Estimates for ideal, clean interfaces

{"formula": "cesium hexafluorogermanate (110)/GaO2H(100)", "xc": "estimated r²SCAN+rVV10", "work per unit area to separate the interface into two free surfaces [J/m^2]": 0.38}